| formula | space group | case | theory | result |
|---|---|---|---|---|
| CdZn₂Se₂S | Cmc2₁, No. 36 | - | ML-r2SCAN+rVV10 | rigidity modulus 24 GPa |
| LiSH·H2O | C2/m | Li migration by the vacancy mechanism, charge: 3, path: the easiest | ML-r2SCAN on a learned potential's paths | diffusion barrier 0.4 eV |
| CdMo₂B₂ | P4/mbm, No. 127 | - | ML-DFT-r2SCAN | predicted energy band gap 0.0 eV |
| Ti₃Co₂Sn | P4/mmm, No. 123 | - | ML-DFT-r2SCAN | free-carrier plasma frequency 2.9 eV |